Calculated results with some random noise added

{"formula": "ferroelectric orthorhombic HfO2", "case": "Mg at a Hf site", "xc": "approximate HSE06", "remark": "the host may rearrange around Mg_Hf(0)", "ε(0/-2) above the valence band maximum [eV]": 0.79}
{"formula": "α-Al2O3", "case": "C on O's site next to Si on Al's site", "xc": "approximate HSE06", "transition level for +2/+1 relative to the VBM [eV]": 2.55}